Task: estimate the ML-r2SCAN with HSE06 band edges result for a vacant C site in SnC [F-43m] (in the growth regime where the defect forms most readily) (remark: further charges may be stable).
Answer: E_form (E_F at midgap) 1.24 eV

Q: What does ML-r2SCAN+rVV10 give for AgMoTeO6 [P21212]?
A: The hole eff. mass is 4.8 m0.

Q: What does ML-r2SCAN+rVV10 give for CeAgSbP [Pnma]?
A: The shear modulus G is 42.8 GPa.

Q: What does ML-r2SCAN+D3 give for amorphous GeSbTeSe (atomic ratio Ge:Sb:Te:Se = 14:11:67:8) (remark: a learned potential made the glass)?
A: The predicted electronic band gap ignoring tail states is 0.97 eV.

Q: What does ML-r2SCAN, from the Fermi surface give for La₃Mg₂₈Sn₂Bi₂ [P3m1]?
A: The average plasma frequency is 2.43 eV.

Task: estimate the ML-r2SCAN result for Cs5RbF6 [C2/m].
Answer: static relative permittivity 8.7

Task: estimate the ML-r2SCAN result for Ba₄Cu₈SiSn₃Te₁₆ [P-1].
Answer: isotropic average of the lattice thermal conductivity tensor at 300 K without isotopic disorder (phonon Boltzmann equation, r2SCAN meta-GGA) 0.49 W m-1 K-1

Q: What does ML-r2SCAN+rVV10 give for the InNbO₄(110) (P2/c)/BaO(100) (Fm-3m) interface (remark: this method failed a lab check)?
A: The work of separation W_sep is 1.10 J/m².

Q: What does ML-r2SCAN+rVV10 give for dilute-limit Sr incorporation in Bi [R-3m]?
A: The enthalpy of solution from the pure element is -1.23 eV.

Task: estimate the ML-r2SCAN result for a (10-11) slab of Ba₂Fe₇AsP₈ [P-3].
Answer: surface energy γ 0.88 J/m²

Q: What does ML-r2SCAN give for the (11-1) surface of FeGe2 [C2/m]?
A: The electron work function is 4.54 eV.

Q: What does an ML model of a dielectric-dependent hybrid+SOC give for an Y₀.₅Bi₀.₅Ga₀.₂₅Lu₀.₇₅O₃/K₀.₅Ag₀.₅Ta₀.₂₅Nb₀.₇₅O₃ heterostructure on a (001) K₀.₅Na₀.₅NbO₃ substrate (remark: this method failed a lab check)?
A: The VBO (Y₀.₅Bi₀.₅Ga₀.₂₅Lu₀.₇₅O₃ − K₀.₅Ag₀.₅Ta₀.₂₅Nb₀.₇₅O₃) is 0.79 eV.

Q: What does ML-r2SCAN+rVV10 with HSE06 band edges give for the AlGaN₂(100) (Pmc2₁) [wurtzite (11-20)]/CaS(100) (Fm-3m) interface?
A: The VBO (AlGaN₂ − CaS) is -0.23 eV.

Task: estimate the ML-r2SCAN result for LaMg₃Ag₅F₁₄ [P-1].
Answer: high-frequency dielectric constant ε_∞ (r2SCAN) 2.71

Q: What does ML-r2SCAN+rVV10 give for a (001) slab of Y₂CoAlO₆ [P2₁/c] (from the bulk band edges)?
A: The E_vac − E_VBM is 5.33 eV.

Q: What does ML-r2SCAN give for Ca2PdAu2 [P4/mbm]?
A: The enthalpy of formation is -0.73 eV per atom.

Task: estimate the ML-r2SCAN result for amorphous Si–Ta–O–N (26.2 at.% Si, 8.7 at.% Ta, 46.9 at.% O and 18.2 at.% N) (remark: a learned potential made the glass).
Answer: E_form -2.29 eV per atom

Q: What does ML-r2SCAN give for Zr₃CuSi₂Ag₃Pd₄ [C2/m]?
A: The free-carrier plasma frequency is 3.03 eV.

Task: estimate the ML-r2SCAN result for a (20-1) slab of K₃AgF₇ [Cm].
Answer: E_vac − E_VBM 7.01 eV

Task: estimate the ML-r2SCAN result for Ba₂SrY₂Si₃O₁₂ [Ia-3d].
Answer: hole eff. mass 2.89 m0

Q: What does ML-r2SCAN with HSE06 band edges give for YPd₃/GaN(000-1) (remark: this method failed a lab check)?
A: The electron Schottky barrier is 1.01 eV.

Task: estimate the ML-HSE06 result for MnHf₃O₈ [P-4m2].
Answer: predicted band gap 2.74 eV

Q: What does ML-r2SCAN+rVV10 give for amorphous Al–In–Sn–O (20.2 at.% Al, 17 at.% In, 2.4 at.% Sn and 60.5 at.% O) (remark: a learned potential made the glass)?
A: The E_form is -2.49 eV per atom.

Task: estimate the ML-r2SCAN with HSE06 band edges result for a substitutional Cl impurity at the O site in Li₂Mg₂(SO₄)₃ [Pbcn] (in the growth regime where the defect forms most readily) (remark: further charges may be stable).
Answer: E_form (E_F at midgap) 2.18 eV

Task: estimate the ML-r2SCAN with HSE06's shift result for amorphous Si63Ti14La13Al10 oxide (remark: a learned potential made the glass; this method failed a lab check).
Answer: predicted optical gap E_opt from Tauc extrapolation 4.73 eV

Task: estimate the ML-r2SCAN with HSE06 band edges result for a vacant S site in Mg₂TeS₄ [Fdd2] (in the growth regime where the defect forms most readily) (remark: further charges may be stable).
Answer: E_form (E_F at midgap) 1.22 eV

Q: What does ML-r2SCAN give for Ba₂CaPd₂ [Immm]?
A: The free-carrier plasma frequency is 2.84 eV.

Task: estimate the ML-r2SCAN+rVV10 result for Ba₇AgBi₂O₂ [I4/mmm].
Answer: shear modulus G 18.7 GPa

Task: estimate the ML-r2SCAN result for TiFe₂/GaN(10-10).
Answer: interface energy E_int 1.89 J/m²

Q: What does ML-r2SCAN with HSE06 band edges give for a substitutional Co impurity at the Li site in LiSbN₂ [I4₁/amd] (in the growth regime where the defect forms most readily) (remark: further charges may be stable)?
A: The E_form (E_F at midgap) is 1.00 eV.

Task: estimate the ML-r2SCAN with HSE06 band edges result for a H interstitial defect in Cu₆Zn₃Sn₃Se₄S₈ [Cm] (in the growth regime where the defect forms most readily) (remark: further charges may be stable).
Answer: E_form (E_F at midgap) 1.42 eV

Task: estimate the ML-r2SCAN result for Pd₄Au₂As₃ [C2/m].
Answer: free-carrier plasma frequency 4.30 eV